Crystal & Space group & Functional & Electron Fröhlich parameter α$_e$ \\
\hline
CdClF & I$\bar{4}$m2, no. 119 & ML-r²SCAN+rVV10 and r²SCAN & 2.4 \\
Na2ZnGe2O6 & Cc & ML-r2SCAN & 2.2 \\
NaGaMo$_2$O$_8$ & P$\bar{3}$m1, no. 164 & ML-r2SCAN & 7 \\
CsRbAs2 & P212121 & ML-r²SCAN+rVV10 and r²SCAN & 1.9 \\
Ca$_3$PbSe$_4$ & R$\bar{3}$m, no. 166 & ML-r²SCAN+rVV10 and r²SCAN & 1.7 \\
Ba2GdNbO6 & Fm-3m & ML-r2SCAN & 2.9 \\
RbLuTeO & Fdd2, no. 43 & ML-r²SCAN+rVV10 and r²SCAN & 2.3 \\
BiGa$_7$Nb$_8$O$_{32}$ & Cm, no. 8 & ML-r2SCAN & 5 \\